Estimated by a model fitted to DFT

Calculations on In on the Ga sublattice as a nearest neighbour of Cu substituting for Ga in β-Ga2O3 with ML-predicted HSE06 yield a complex binding energy with E_F at the host's own trapped hole's level of 0.03 eV.

Calculations on Sc on Hf's site next to interstitial Na in monoclinic HfO2 with surrogate HSE06 yield an energy gain upon Sc_Hf(-1) + Na_i(+1) → Sc_Hf–Na_i(0) of 0.53 eV.

With ML-estimated HSE06, we obtain for Ge in place of one Ga atom beside Cu replacing a Ga atom in wurtzite GaN a pair binding energy (Cu_Ga(-1) + Ge_Ga(+1) → Cu_Ga–Ge_Ga(0)) of 0.56 eV.

Calculations on a F interstitial paired with an extra, interstitial Fe atom in diamond cubic Si with estimated HSE06 yield a binding energy (positive if they attract) (F_i(-1) + Fe_i(+1) → F_i–Fe_i(0)) of 1 eV.

Calculations on beryllium in place of one carbon atom paired with fluorine replacing a carbon atom in 4H-SiC with estimated HSE06 yield a binding energy (positive if they attract) (Fermi level at the valence band's top) of 0.85 eV.

With ML-HSE06, we obtain for one B atom in place of a host Si atom immediately neighbouring one O atom in an interstitial position in quartz (SiO2) (P3221) a binding energy in the neutral charge state of 1.99 eV.

With estimated HSE06, we obtain for Li on Zr's site next to Sr on Zr's site in monoclinic ZrO2 a binding energy for all-neutral constituents of 1.6 eV.

With ML-HSE06, we obtain for C on O's site next to Na on Zn's site in wurtzite ZnO (P63mc) a stabilization energy of the pair in C_O(0) + Na_Zn(-1) → C_O–Na_Zn(-1) of -0.24 eV.

Calculations on the P_N-Ti_Al pair in 2H-AlN with ML-estimated HSE06 yield a binding energy (positive if they attract) (P_N(0) + Ti_Al(0) → P_N–Ti_Al(0)) of 0.39 eV.